{"compound": "Ti3WZn2", "space_group": "P-3m1", "method": "ML-r2SCAN", "elastic constant (C11) [GPa]": 253}
{"compound": "lanthanum(III) oxide", "space_group": "Ia-3", "system": "at 300 K", "method": "ML-r2SCAN", "heat capacity weighted anharmonic linewidth percent of frequency": 2.34}